Source of all values: a machine-learned model estimating the named method's output, not calculations or measurements. Some random noise has been added.

ML-estimated HSE06 trapping energy (energy released when the neutral cluster binds one more neutral interstitial) for the complex formed when an extra Cr atom between lattice sites joins the vacancy-dopant cluster Ge4V in silicon: 2.7 eV.
The ML-estimated HSE06 prediction for the pair binding energy (energy of the isolated neutral defects minus that of the neutral pair) of an extra Au atom between lattice sites immediately neighbouring the As-on-Ge substitution in SiGe (F-43m) is 0.8 eV.
We consider a defect pair in rutile GeO2 with C on the O sublattice next to Ti at an interstitial site, for which the ML-estimated HSE06 neutral binding energy (referenced to the two isolated neutral defects, positive if pairing is favoured) is 4.52 eV.
[ML-estimated r2SCAN] The impurity-modified work of separation for the Cu3Au(111)/Al-ended Ti2AlN(0001) (211 MAX structure) boundary decorated with N at 10.1 atoms per nm² (remark: not checked against measurements) is 0.8 J/m².
According to ML-estimated HSE06, the pair binding energy (neutral charge states, negative if unbound) for Al on the Si sublattice with a single In atom replacing Si as its nearest neighbour in SiGe equals 0.32 eV.
For TiN(001)/FeSi-type CoSi(110) with a sheet density of 7.4e14 H atoms per cm² between film and substrate (remark: not checked against measurements), the ML-estimated r2SCAN interfacial work of separation (both surfaces relaxed, impurity retained by the one that binds it more strongly) is 0.03 J/m2.
This section concerns the In(101)-on-C-ended W2C(110) (ζ-Fe2N structure) interface carrying B at 2/3 monolayer coverage (remark: this method has passed no lab check, and failed one on pairs that react), whose work of separation (relaxed, with the impurity staying on whichever surface gives the lower energy) in ML-estimated r2SCAN+rVV10 is 1.6 J/m2.
Checked the ML-estimated HSE06 neutral binding energy (referenced to the two isolated neutral defects, positive if pairing is favoured) for substitutional Mn on the Ga site in the first coordination shell of the Zn_Ga substitutional defect in zinc-blende GaP and got about 0.5 eV.
Evaluating the pair dissociation energy (energy needed to split the neutral pair into isolated neutral defects) for Co occupying one Ge site next to an extra Ru atom between lattice sites in GeO2 (P42/mnm) with ML-estimated HSE06 gives 3.4 eV.
As for the 1NN complex of Sb at a site normally held by Si with a single Fe atom replacing Si in silicon, the complex binding energy (sum of the two neutral formation energies minus that of the neutral pair) with ML-estimated HSE06 comes out at about 1.8 eV.
The ML-estimated HSE06 result for the pair binding strength (energy by which the neutral pair lies below its separate neutral constituents) of Li at an interstitial site with a single Fe interstitial as its nearest neighbour in SiGe, ordered as zinc blende (the real alloy is random) is about 0.7 eV.
ML-estimated HSE06 pair stabilization energy (energy saved by combining two neutral defects into a neutral complex) for the nearest-neighbour pair of one Li atom in place of a host Si atom and the Ta interstitial in SiGe: about 2.4 eV.
ML-estimated r2SCAN | the Fe interstitial at the plane of contact between amorphous La0.6Al0.4O1.5 and Ge(001) (remark: an idealized interface; a learned potential made the glass) | interfacial dopant segregation energy | -1.5 eV
The defect-pair binding energy for Ta at an interstitial site next to Y on the Si sublattice in SiGe, ordered as zinc blende (the real alloy is random) (remark: all defects neutral), according to ML-estimated HSE06, is 2.3 eV.
For reference, the ML-estimated HSE06 incremental binding energy (separate cluster and interstitial minus the combined complex, all neutral) for the Ag interstitial bound to the Be4V cluster in Ge (Fd-3m) is about 3.1 eV.
The short answer is that the ML-estimated r2SCAN segregation energy (minimum dopant energy over interface sites minus its energy within the semiconductor) for an interstitial Ag atom at the interface between VH2 (relaxed from COD 1538936) and Si(001) (remark: an idealized interface) is about -1.8 eV.
In the case of Ag occupying one La site in the first coordination shell of interstitial B in rhombohedral LaAlO3, the defect binding energy (pair and separate parts all uncharged, positive means bound) from ML-estimated HSE06 is 6.3 eV.
Based on ML-estimated r2SCAN, the work of separation (relaxed, with the impurity staying on whichever surface gives the lower energy) for SnO(001) (litharge structure) coated with Cd(0001), with H at a dose of 8.7e14 cm^-2 at the boundary (remark: not checked against measurements) is estimated at 0.1 J/m².
